Machine-learning estimates for materials that may not exist (not calculations).

1. Rb9Ca6Np3Sb4Os6S26 (space group C2/m, no. 12): ML-r2SCAN+rVV10 cohesive energy 4.6 eV/atom
2. Sr2Ta2Au (space group Immm): ML-r2SCAN Poisson ratio 0.28